Estimates from a network trained on simulations for known or invented materials

With ML-r2SCAN, we obtain for Si₀.₅₇Y₀.₃Al₀.₁₃O₀.₉₃N₀.₅₇ glass (remark: a learned potential made the glass) a predicted band gap E_g including band-tail states of 3.5 eV.

Calculations on SiO₂-Ta₂O₅-Y₂O₃ glass (molar ratio 67.5:25.8:6.6) with ML-HSE06 (remark: a learned potential made the glass) yield a predicted band gap E_g including band-tail states of 5.1 eV.

With ML-r2SCAN, we obtain for Si₀.₄₈Sc₀.₃Y₀.₂₂O₁.₂₄N₀.₃₃ glass (remark: a learned potential made the glass) a predicted band gap E_g including band-tail states of 3.5 eV.

With ML-HSE06, we obtain for amorphous As61Sr25Y14 oxynitride with 22% N (remark: a learned potential made the glass) a predicted band gap E_g including band-tail states of 3.8 eV.

With ML-r2SCAN+D3, we obtain for amorphous Ge30Sb19Se30Te21 (remark: a learned potential made the glass) a predicted gap without tail states of 1.2 eV.

Calculations on MgO-Nb₂O₅ glass (molar ratio 85.1:14.9) with ML-r2SCAN (remark: a learned potential made the glass) yield a predicted band gap E_g including band-tail states of 3.5 eV.

Calculations on amorphous As54Mg29Ta17 oxide with ML-r2SCAN (remark: a learned potential made the glass) yield a predicted band gap E_g including band-tail states of 3.5 eV.

With ML-HSE06, we obtain for amorphous As36Se64 (remark: a learned potential made the glass) a predicted gap without tail states of 2.2 eV.

Calculations on amorphous Si62Y25Ti13 oxynitride with 27% N with ML-HSE06 (remark: a learned potential made the glass) yield a predicted band gap E_g including band-tail states of 3.5 eV.

With ML-HSE06, we obtain for Te₇₂Si₁₃S₈Ga₇ glass (remark: a learned potential made the glass) a predicted gap without tail states of 1.4 eV.

Calculations on Si₀.₇₁Ta₀.₂₅Sc₀.₀₄O₁.₁₆N₀.₆₃ glass with ML-HSE06 (remark: a learned potential made the glass) yield a predicted band gap E_g including band-tail states of 3.4 eV.

Calculations on amorphous Si38Mg36Sc26 oxide with ML-HSE06 (remark: a learned potential made the glass) yield a predicted band gap E_g including band-tail states of 5.5 eV.